This document contains no calculations or measurements, only machine-learned estimates of what each named method would give. Some random noise has been added.

The ML-HSE06 binding energy for the W_i defect directly beside an extra O atom between lattice sites in fluorite CeO2 (remark: all defects neutral) is 2.0 eV.
ML-r2SCAN puts the relaxed work of separation (cost per unit area of detaching the film, with the impurity on the more favourable face) for CuPd(110)/delafossite-type PtCoO2(01-12) with a sheet density of 1.2e15 O atoms per cm² between film and substrate (remark: not checked against measurements) at about 1.5 J/m2.
In the ML-HSE06 description of a complex of vanadium on the Ge sublattice and one Al atom in an interstitial position at nearest-neighbour separation in SiGe, ordered as zinc blende (the real alloy is random), the neutral-pair binding energy is about 2.10 eV.
Applied to Co(0001) on X2 oxyorthosilicate-type Y2SiO5(001) with 8.3 atoms/nm² of H between them (remark: this method failed a lab check: a work of adhesion's change between two substrates), ML-r2SCAN+rVV10 gives the relaxed separation energy per unit area as about 0.84 J/m2.
The ML-r2SCAN result for the relaxed work of separation of an interface holding 3.0 atoms/nm² of C between Os(0001) and ZnO(10-10) (wurtzite structure) (remark: not checked against measurements) is 1.08 J/m2.
We consider TiN(001) bonded to HfO2(100) (polar orthorhombic hafnia structure) with S at a coverage of 0.42 ML in between (remark: not checked against measurements), for which the ML-r2SCAN relaxed work of separation (cost per unit area of detaching the film, with the impurity on the more favourable face) is 0.1 J/m2.
ML-HSE06 trap binding energy (last interstitial only, all species neutral, positive if trapped) for a cluster of four Sn substituted next to a vacancy in silicon after capturing the Zn interstitial: about 1.8 eV.
The ML-HSE06 data give the pair binding energy (energy of the isolated neutral defects minus that of the neutral pair) for the Cl_O substitutional defect and S at an interstitial site in adjacent positions in the rutile GeO2 lattice as about 1.02 eV.
Using ML-r2SCAN, we find that the relaxed separation work (lower of the values for leaving the impurity on the film or on the substrate) for Ru(0001)/rock salt-type SrO(001) with C at 6.5 atoms per nm² between film and substrate (remark: not checked against measurements) is about 1.23 J/m².
